Estimates, from a fitted model

# ML-estimated band gap E_g [electron-volts]
AlSbTe<sub>9</sub>Y<sub>4</sub>: 0.59
Mg<sub>0.9</sub>Ni<sub>0.1</sub>O: 4.99
TmMg0.7Zn0.3FeO4: 2.14
Li<sub>6.92</sub>K<sub>0.08</sub>Br<sub>3</sub>O<sub>2</sub>: 6.06
Ce0.94La0.06ErS3: 1.36
Al<sub>0.14</sub>In<sub>0.86</sub>Sb: 0.46
EuS<sub>4</sub>Tm<sub>2</sub>: 1.83
Si<sub>0.02</sub>Ge<sub>0.98</sub>: 0.74